Estimated by a model fitted to DFT

Formula & Theory & Interfacial work of separation [J/m2] \\
\hline
cubic LiH (100)/monoclinic Gd₃BiO₃ (100) junction & ML-estimated r2SCAN+rVV10 & 0.39 \\